Estimated by a model fitted to DFT

ML-HSE06 gives Be on Ge's site next to P on O's site in α-quartz GeO2 (P3121) an energy released by the reaction Be_Ge(-2) + P_O(+1) → Be_Ge–P_O(-1) of 2.79 eV.
estimated HSE06 gives the nearest-neighbour pair of a vacancy left by a missing O atom and I occupying one O site in polar orthorhombic HfO2 (remark: shallow levels aren't counted) an energy of the +1/-1 transition below the conduction band bottom of 1.14 eV.
estimated HSE06 predicts that a complex of B on the Ga site and interstitial Ga in monoclinic Ga2O3 has a neutral complex dissociation energy of 1.97 eV.
estimated HSE06 predicts that La in place of one Al atom paired with a Se_O substitution in α-Al2O3 has a binding energy (positive if they attract) (between neutral defects) of 0.36 eV.